Estimated by a model fitted to DFT

Cu2O (Pn-3m, no. 224), migration of the Ta interstitial, cuprite, q = 0 | estimated r2SCAN | migration barrier 0.64 eV
alpha-quartz SiO2 (P3221, no. 154), complex formed by a S substitutional on O and a Hf substitutional on Si (S_O–Hf_Si) | ML-predicted HSE06 | binding energy of the complex for Hf_Si^{0} + S_O^{2+} + 2 h⁺ ⇌ (Hf_Si-S_O)^{4+} (positive if bound) 2.55 eV
ZB InP, complex formed by a Mg substitutional on In and a F substitutional on P (Mg_In–F_P) | ML-HSE06 (remark: shallow levels aren't counted) | (0/-) charge transition level above the VBM 1.24 eV
ZnGaInO4 (P2/m, no. 10), complex formed by a F substitutional on O and a Be substitutional on Ga (F_O–Be_Ga), ordered alloy phase | ML-HSE06 | binding energy of the complex for EF = Ev + Eg/2 (positive if bound) 0.89 eV
SiC (P63mc, no. 186), migration of the P interstitial, 4H, q = +2 | ML-HSE06 | migration barrier 1.89 eV
C (Fd-3m, no. 227), migration of the Cd interstitial, diamond-cubic, q = 0 | surrogate r2SCAN | migration barrier 4.16 eV
rhombohedral AlLaO3, complex formed by the F interstitial and a Zr substitutional on La (F_i–Zr_La) | estimated HSE06 (remark: shallow levels aren't counted) | (2+/+) charge transition level above the VBM 0.36 eV
diamond cubic Si (Fd-3m, no. 227), complex formed by the Fe interstitial and P at a substitutional site (Fe_i–P_Si) | surrogate HSE06 (remark: shallow levels aren't counted) | (+/0) charge transition level above the VBM 1.12 eV
AlAs (F-43m, no. 216), migration of the Lu interstitial, zinc-blende, q = +3 | surrogate HSE06 | migration barrier 1.75 eV
zinc-blende GaP (F-43m), Ag on Ga's site next to Mg on Ga's site | surrogate HSE06 | binding energy of the complex for Ag_Ga^{0} + Mg_Ga^{-} + h⁺ ⇌ (Ag_Ga-Mg_Ga)^{0} (positive if bound) 0.26 eV
β-Si3N4, complex formed by the Na interstitial and the H interstitial (Na_i–H_i) | ML-estimated HSE06 | binding energy of the complex for H_i^{-} + Na_i^{+} ⇌ (H_i-Na_i)^{0} (positive if bound) 1.26 eV
zinc-blende GaSb (F-43m), B on Ga's site next to interstitial H | ML-predicted HSE06 | binding energy of the complex for neutral defects (positive if bound) 0.65 eV
AlN (P63mc, no. 186), vacancy-assisted diffusion of substitutional Hf on Al sites, wurtzite, q = -2 | ML-estimated HSE06 | migration barrier 2.8 eV
β-Ga2O3 (C2/m), Cu on Ga's site next to interstitial H | ML-HSE06 | binding energy of the complex for Cu_Ga^{0} + H_i^{+} ⇌ (Cu_Ga-H_i)^{+} (positive if bound) 0.5 eV
m-HfO2, complex formed by a Si substitutional on O and an As substitutional on Hf (Si_O–As_Hf) | estimated HSE06 | binding energy of the complex for As_Hf^{+} + Si_O^{6+} ⇌ (As_Hf-Si_O)^{7+} (positive if bound) -0.41 eV
c-BN, complex formed by a Ca substitutional on B and a Ca substitutional on B (Ca_B–Ca_B) | ML-HSE06 | binding energy of the complex for n-type limit, EF = Ec (positive if bound) -0.58 eV
zircon (ZrSiO4), complex formed by an Y substitutional on Si and a Sc substitutional on Zr (Y_Si–Sc_Zr) | ML-HSE06 | binding energy of the complex for EF = Ev + Eg/2 (positive if bound) -0.22 eV
wurtzite BeO (P63mc, no. 186), complex formed by an In substitutional on Be and a Ca substitutional on Be (In_Be–Ca_Be) | ML-estimated HSE06 | binding energy of the complex for Ca_Be^{2-} + In_Be^{-} ⇌ (Ca_Be-In_Be)^{3-} (positive if bound) 0.7 eV
antiferrodistortive TiSrO3, complex formed by a Se substitutional on O and a Mn substitutional on Ti (Se_O–Mn_Ti) | ML-HSE06 | binding energy of the complex for EF = Ev + Eg/2 (positive if bound) 0.3 eV
2H-MoS2 (P63/mmc, no. 194), complex formed by a Zn substitutional on Mo and a C substitutional on S (Zn_Mo–C_S) | ML-predicted HSE06 (remark: shallow levels aren't counted) | (2-/3-) charge transition level above the VBM 1.32 eV
monoclinic ZrO2 (P21/c), interstitial C next to interstitial Ni | ML-HSE06 (remark: shallow levels aren't counted) | (2+/+) charge transition level above the VBM 2.76 eV
SiGe (F-43m, no. 216), migration of the Be interstitial, ordered zinc-blende, q = 0 | ML-HSE06 | migration barrier 0.72 eV
ZnO (P63mc, no. 186), migration of the Se interstitial, wurtzite, q = +2 | ML-estimated r2SCAN | migration barrier 0.76 eV
rutile SnO2 (P42/mnm, no. 136), complex formed by an In substitutional on Sn and a Cd substitutional on Sn (In_Sn–Cd_Sn) | ML-predicted HSE06 | binding energy of the complex for neutral defects (positive if bound) 0.76 eV
ZnTe (F-43m), Cr migration by the interstitial mechanism, zinc-blende, charge 0 | ML-HSE06 | migration barrier 0.58 eV
theta-Al2O3, complex formed by a N substitutional on O and a C substitutional on O (N_O–C_O) | surrogate HSE06 (remark: shallow levels aren't counted) | (2+/+) charge transition level above the VBM 2.4 eV
diamond-cubic Ge (Fd-3m), P on Ge's site next to interstitial Cu | estimated HSE06 | binding energy of the complex for p-type limit, EF = Ev (positive if bound) -0.31 eV
GeO2 (P42/mnm, no. 136), migration of the N interstitial, rutile, q = +3 | ML-estimated r2SCAN | migration barrier 1.56 eV
La2O3 (P-3m1, no. 164), vacancy-assisted diffusion of substitutional P on O sites, hexagonal, q = +1 | ML-r2SCAN | migration barrier 1.72 eV
2H-WSe2, complex formed by the Be interstitial and a C substitutional on Se (Be_i–C_Se) | surrogate HSE06 | binding energy of the complex for n-type limit, EF = Ec (positive if bound) 2.53 eV
wurtzite GaN (P63mc), Ca on Ga's site next to Sc on Ga's site | ML-HSE06 | binding energy of the complex for Ca_Ga^{-} + Sc_Ga^{0} ⇌ (Ca_Ga-Sc_Ga)^{-} (positive if bound) 0 eV
MgO (Fm-3m, no. 225), migration of the Na interstitial, rock-salt, q = +1 | surrogate r2SCAN | migration barrier 1.17 eV